All results below come from a machine-learned surrogate that estimates what the named method would give; none is a calculation or measurement. Some random noise has been added.

As for TaSi$_2$ (CrSi2 type) on Ge (110) with substitutional bismuth on the Ge site at the interface (remark: an idealized interface), the segregation energy (energy change on moving the dopant from inside the semiconductor to its most stable interface site) with ML-r²SCAN comes out at -1.1 eV.
For the scandium-nitrogen pair (Sc_{W}–N_{i}) in tungstenite (tungsten disulfide) (P6_3/mmc), the ML-HSE06 binding energy (positive if they attract) (between neutral defects) is about 1.30 eV.
In the case of S on O's site next to interstitial Co in wurtzite ZnO (P63mc), the complex binding energy (> 0 is attractive) for neutral pair from neutral constituents from ML-HSE06 is about 0.6 eV.
The ML-HSE06 functional places the overall binding energy for a cluster of one N and one Ga substituted next to a vacancy in Ge (remark: all defects neutral) at about 2.2 eV.
For the E_bind (neutral defects, > 0 is attractive) for Al on Zn's site next to Ge on Zn's site in ZnTe (F-43m), the ML-HSE06 value is 0.8 eV.
Applied to BaO-terminated cubic perovskite-structured BaTiO$_3$ (001) coated with Fe (110), with titanium at a coverage of 0.60 ML at the boundary (remark: this method failed a lab check: a work of adhesion's change between two substrates), ML-r2SCAN+rVV10 gives the relaxed separation work as 1.1 J/m².
Evaluating the segregation energy (dopant energy at the best interface site minus that inside the semiconductor) for indium occupying one Si site at the junction of a-Sc$_{0.8}$Y$_{0.2}$O$_{1.5}$ and Si (001) (remark: an idealized interface; a learned potential made the glass) with ML-r²SCAN gives -0.2 eV.
We consider a defect pair of a beryllium atom occupying a germanium lattice site and a tungsten atom occupying a germanium lattice site (Be_Ge–W_Ge) in zinc-blende Si₀.₅Ge₀.₅ (F-43m, ordered mixed crystal), for which the ML-HSE06 pairing energy for neutral pair from neutral constituents (energy cost of separating the pair) is about 0.27 eV.
Property: relaxed work of separation; system: Pt (111) on GeO$_2$ (110) (rutile type) with 4.2 atoms of fluorine per square nanometre where the two meet (remark: not checked against measurements); ML-r²SCAN value: 0.74 J/m².
For reference, the ML-HSE06 binding energy (positive if they attract) (between neutral defects) for V(Si)-Ni(Si) in diamond cubic silicon is about 1.86 eV.
For the Ni$_3$Ge/Ge (001) heterointerface hosting the beryllium-on-Ge substitution (remark: an idealized interface), the segregation energy (best interface site versus semiconductor bulk, negative values favour pile-up) at the ML-r²SCAN level of theory is -1.38 eV.
Entry for Ag (001) on V-terminated cubic perovskite-structured SrVO$_3$ (001) with boron at 12.3 atoms per nm² where the two meet (remark: not checked against measurements): ML-r²SCAN relaxed work of separation = 1.84 J/m².
System: an interface between a-ErLaO$_3$ and Si (001) containing one zinc atom in an interstitial position (remark: an idealized interface; a learned potential made the glass); functional: ML-r²SCAN; best-site segregation energy (interface minus semiconductor interior): about -2.01 eV.
The ML-r²SCAN interface segregation energy (lowest-energy interface site minus semiconductor bulk site) for interstitial platinum at the junction of LaSi and Ge (001) (remark: an idealized interface) is about -2.59 eV.
As for the As2V complex in germanium (Ge) with the nitrogen interstitial attached (remark: all defects neutral), the interstitial trapping energy with ML-HSE06 comes out at 2.1 eV.
Result for an interface holding oxygen at 7.6 atoms per nm² between Ni (001) and HfO$_2$ (001) (baddeleyite type) (remark: this method failed a lab check: a work of adhesion's change between two substrates), ML-r2SCAN+rVV10 level, work of adhesion (energy per area to part the interface into relaxed surfaces, leaving the impurity where the energy is lower): about 1.4 J/m².
